To the reader: each result here is what a machine-learned model estimates the named functional would give, not a calculation or measurement. Some random noise has been added.

Q: What is the surrogate HSE06 E$_{b}$ for neutral defects (positive means attraction) for Be on Ge's site next to Pd on Ge's site in zinc-blende SiGe (F-43m, an ordered alloy)? A: 0.46 eV.
The surrogate HSE06 functional places the pairwise binding energy for the antimony-on-S substitution adjacent to an adsorbed manganese atom in ML molybdenum disulfide (remark: all defects neutral) at about 1.1 eV.
For Pt on Ga's site next to interstitial C in β-Ga2O3 (C2/m), the binding energy E_b (neutral defects, positive means attraction) expected from surrogate HSE06 is 0.90 eV.
Checked the surrogate HSE06 pair binding energy (neutral defects, > 0 is attractive) for the complex formed by an O vacancy defect and interstitial W in wurtzite BeO (P6₃mc) and got 3.4 eV.
Within surrogate r²SCAN, the segregation energy per dopant atom for the NbPt2 (relaxed from COD 1523673)/silicon(110) heterointerface hosting germanium substituting for Si (remark: an idealized interface) comes to 0.1 eV.
Surrogate HSE06 puts the E_bind for neutral defects (isolated defects minus complex) for a Ba(Ge)-Au(i) pair in Ge (germanium) at about 2.5 eV.
System: the interface between potassium(110) and Ti-terminated Ti2AlN(0001) containing silicon at 11.3 atoms per nm² (remark: not checked against measurements); functional: surrogate r²SCAN; relaxed separation work (lower of the values for leaving the impurity on the film or on the substrate): 1.12 J m⁻².
Going by surrogate HSE06, the binding energy (positive if they attract) (between neutral defects) for the (Mn_i–Ta_Si) defect complex in diamond cubic elemental silicon should be 2.27 eV.
Estimated association energy (neutral pair from neutral constituents, > 0 is attractive) for the complex formed by substitutional barium on the germanium site and interstitial fluorine in zinc-blende SiGe (alloy in an ordered configuration) (surrogate HSE06): 2.2 eV.
Note that the surrogate r²SCAN+rVV10 relaxed work of adhesion for the cadmium(0001)/Al-terminated Ti2AlN(0001) stack with 7.5e14 carbon atoms per square centimetre between the layers (remark: this method has passed no lab check, and failed one on pairs that react) is 0.4 J m⁻².
For the N–Zn complex (N_i–Zn_i) in AlN, the binding energy (positive if they attract) (between neutral defects) at the surrogate HSE06 level of theory is 3.8 eV.
The table lists the surrogate r²SCAN segregation energy (final minus initial energy as the dopant leaves the semiconductor interior for the best interface site) for the B_i defect at the buried interface of barium monosilicide-covered germanium(111) (remark: an idealized interface) as -2.18 eV.
With exchange and correlation described by surrogate r²SCAN+rVV10, the work of separation (relaxed, with the impurity staying on whichever surface gives the lower energy) for the platinum(001)/iridium oxide (100) interface with nitrogen at 1/4 monolayer coverage (remark: this method has passed no lab check, and failed one on pairs that react) is 2.9 J m⁻².
